arsenic trisulfide (No. 14), point defect S_{As} | ML-HSE (remark: further charges may be stable) | trap level Et − Ev (+/0) 1.18 eV
ZnS0.125Se0.375Te0.5/Al0.9375Ga0.0625As0.25Sb0.75, pseudomorphic on InP(110) | ML-HSE06 + spin-orbit coupling (remark: this method failed a lab check) | conduction-band offset (second layer minus the first layer) 0.08 eV
MnV8Cr7Ni8Ir7Pd (No. 47) | ML-r²SCAN | predicted bandgap energy 0.00 eV
Si2B11As (No. 8), temperature: 300 | ML-r²SCAN | r2SCAN-BTE orientationally averaged lattice thermal conductivity at room temperature in the isotopically pure limit 101 W/(m·K)
GeSb2Te4(0001)/Rb2Se3(110) stack | ML-r²SCAN+rVV10 with HSE06 band edges | valence-band offset (film minus the substrate) 0.36 eV
Be2SeS (No. 166), at 300 K | ML-r²SCAN | lattice thermal conductivity without isotope scattering 40 W/(m·K)
Cu2UO2(AsO4)2 (C2/m), (001) surface, from the bulk band edges | ML-r²SCAN | E_vac − E_VBM 7.34 eV
ZnAg2GeWSe7 (I222), (101) surface | ML-r²SCAN+rVV10 | E_vac − E_VBM 5.48 eV
Si23.1Ta4.7La4Al1.7O66.5 glass | ML-HSE (remark: a learned potential made the glass) | predicted E_gap (incl. tail states) 5.40 eV
NaNbO3/SrTiO3, pseudomorphic on Sr0.5Pb0.5TiO3(001) | an ML model of a dielectric-dependent hybrid + spin-orbit coupling (remark: this method failed a lab check) | valence-band offset (first layer minus the second layer) -0.32 eV
Li4AgGaAs2S (No. 66), point defect V_{S}^{×}, S-rich | ML-HSE | E_form 4.39 eV
Li6TbAs3 (No. 186) | ML-r²SCAN | ΔHf -0.99 eV atom⁻¹
Zr(0001)/wurtzite-structured BeO(10−10) | ML-r²SCAN+rVV10 (remark: this method failed a lab check) | work of separation (WoS) 1.26 J/m^2
Ta26.7Zn3.3O70 glass | ML-r²SCAN+rVV10 (remark: a learned potential made the glass) | Young's modulus E 93 GPa
NaSrBiSe3 (P21/m) | ML-r²SCAN+rVV10 | static k value 28.4
Sn13Se3 (No. 63) | ML-HSE | predicted bandgap energy 0.00 eV
CaLa glass (atomic ratio Ca:La = 58:42) | ML-r²SCAN (remark: a learned potential made the glass) | density ρ 3.27 g/cc
Sb4O7 (No. 2) | ML-r²SCANh | high-frequency relative permittivity 4.63
bcc tantalum, dilute Ni impurity | ML-r²SCAN | heat of solution with respect to the pure elemental solute 0.19 eV
NiCuAu6 (I4/mmm), Cu and Au on each other's sites, charge: 0 | ML-r²SCAN | formation energy of a close antisite pair 0.03 eV
RhICl2 (C2/m) | ML-r²SCAN+rVV10 | predicted bandgap energy 1.34 eV
PbZrO3/BaSn0.5Ge0.5O3 on AgSbO3(001) | an ML model of a dielectric-dependent hybrid + spin-orbit coupling (remark: this method failed a lab check) | valence-band offset (first layer minus the second layer) 1.19 eV
amorphous As87Sc8Ta5 oxynitride with 8% N | an ML model of a learned potential | density ρ 3.93 g/cc
InSb0.5As0.5/In0.25Al0.75As0.25Sb0.75, pseudomorphic on InAs(110) | ML-HSE06 + spin-orbit coupling (remark: this method failed a lab check) | conduction-band offset (second layer minus the first layer) 0.97 eV
NaNiAl2 (No. 63), (331) facet | ML-r²SCAN | work function φ 3.42 eV
GeAsTe glass (atomic ratio Ge:As:Te = 8:47:45) | ML-r²SCAN+D3 (remark: a learned potential made the glass) | ΔEf 0.11 eV atom⁻¹
TiW3Si2 (No. 178), (11-22) facet | ML-r²SCAN | work function φ 4.34 eV
PdSiO4 (No. 141), point defect Pd_{i} | ML-HSE (remark: further charges may be stable) | trap level Et − Ev (+/0) 1.76 eV
LuYAl2O6 (No. 73), (111) facet | ML-r²SCAN+U | surface energy per unit area 1.34 J/m^2
PdOF2 (No. 29) | ML-HSE | predicted bandgap energy 1.89 eV
Ta2MoSi2 (No. 127) | ML-r²SCAN | ΔHf -0.53 eV atom⁻¹
K2Er2SnAsCl7 (No. 14) | ML-r²SCAN+rVV10 | G 10.9 GPa